# Properties predicted by machine learning

Au2MgPt5 [No. 65] was studied in ML-r2SCAN meta-GGA, where its interband ε_2 at 5 eV equals 5.08.
Pb8W [No. 139] was studied in ML-r2SCAN meta-GGA, where its interband ε_2 at 5 eV equals 4.97.